- gallium (Ga) (#225), dilute Sn impurity: ML-r2SCAN heat of solution ΔH$_{sol}$ from the pure element 0.76 eV
- Pd (Fm-3m), dilute Zn solute: ML-r2SCAN heat of solution ΔH$_{sol}$ from the pure element -1.49 eV
- ruthenium (Ru) (#194), dilute Au impurity: ML-r2SCAN heat of solution ΔH$_{sol}$ from the pure element 1.45 eV
- Nb (Im-3m), dilute Ag solute: ML-r2SCAN heat of solution ΔH$_{sol}$ from the pure element 0.70 eV